# Properties predicted by machine learning for materials that may not exist (not first-principles results)

Compound; Symmetry; Functional; Result
La4Ni3Sn8; Pmm2; ML-DFT-r2SCAN; single-crystal elastic constant C44 40.9 GPa
Ca7Bi3N2; Cmmm; ML-r²SCAN+rVV10; density of states at the Fermi level 0.363 per eV per atom